Neural-network predictions for known or invented materials (not simulated directly).

## a-SiO2/(Ba,Sr)Ox/a-HfO2 (Ba:Sr = 50:50 in the interlayer)
ML-DFT-r2SCAN results
remark: a learned potential made the glass; this method failed a lab check; the HfO2 is largely crystalline
threshold shift: -1.289 V

## monoclinic Sr5YSnOsN6(100) surface (#12)
ML-DFT-r2SCAN results
surface energy: 0.64 J/m2

## Pt(110)/ML MoTe2 junction
ML-r²SCAN+rVV10 with HSE06 band edges results
remark: this method failed a lab check
electron barrier: 0.81 eV

## tetragonal Ti2Fe2Co2ZnHf (#115)
ML-DFT-r2SCAN results
plasma frequency: 3.28 eV

## Ni3GaS8 (C2/m)
ML-r²SCAN+rVV10 results
plasma frequency: 2.15 eV

## orthorhombic germanium oxide (#60), Sn on the Ge site (SnGe), in the growth that favours it most
ML-r²SCAN with HSE06 band edges results
remark: further charges may be stable
formation energy with Fermi level in mid gap: 0.75 eV

## AgFeP2Se6 bilayer
ML-r²SCAN+rVV10 results
remark: this method failed a lab check
work of separation: 0.270 J/m²

## orthorhombic Sc4SiC5 (#71)
ML-DFT (LDA) results
formation energy: -0.58 eV/atom

## amorphous Hf0.7La0.3O1.85 on InGaAs2
ML-r²SCAN with hybrid band edges results
remark: a learned potential made the glass; this method failed a lab check
electron barrier: 2.89 eV

## bilayer Ta3IrSe8
ML-r²SCAN+rVV10 results
remark: this method failed a lab check
work of separation: 0.342 J/m²

## tetragonal radium thulium zinc oxide (Ra5Tm8Zn4O21) (#87)
ML-DFT-r2SCAN results
hole mass: 1.63 m_e

## B9Bi65N26 glass (2.087 g/cm3)
ML-r²SCAN+rVV10 results
remark: a learned potential made the glass
formation energy: -0.04 eV/atom

## amorphous Hf47Si47B6 oxynitride with 35% N
ML-r²SCAN+rVV10 results
remark: a learned potential made the glass
density: 6.17 g/cm³

## Cu(111) bonded to S-terminated Ti2SC(0001) (211 MAX structure)
ML-r²SCAN+rVV10 results
remark: this method failed a lab check
work of separation: 1.93 J/m²

## RbF(100) on top of InP(111)B
ML-r²SCAN+rVV10 results
remark: this method failed a lab check
work of separation: 0.53 J/m²

## BiAs (Pnma), (100) surface
ML-r²SCAN+D4 results
work function: 4.01 eV

## rhombohedral Ca8PoS7 (#166), F on the S site (FS)
ML-r²SCAN+rVV10 with HSE06 band edges results
remark: further charges may be stable
transition level above valence band (0/-1): 2.13 eV

## tetragonal magnesium cobalt boride (MgCo2B2) (#139)
ML-DFT-HSE06 results
estimated band gap: 0.00 eV

## tetragonal molybdenum monocarbide(105) surface (#141)
ML-DFT-PBEsol results
surface energy: 3.01 J/m2

## TiGa3 contact to Si(110)
ML-DFT-r2SCAN results
interface energy: 0.97 J/m²

## amorphous Sb39Te35S26
ML-r²SCAN with HSE06's shift results
remark: a learned potential made the glass; this method failed a lab check
estimated Tauc gap: 0.93 eV

## amorphous Zr84Sc16 oxynitride with 44% N
ML-DFT-r2SCAN results
remark: a learned potential made the glass
static dielectric constant: 28.4

## rhombohedral calcium tin antimonide (CaSn2Sb2) (#166), (10-17)-oriented surface
ML-DFT-r2SCAN results
surface energy: 0.39 J/m2

## Nb0.45Ti0.29La0.26OxNy glass (N/(N+O) = 0.4)
ML-r²SCAN+rVV10 results
remark: a learned potential made the glass
Young's modulus: 114 GPa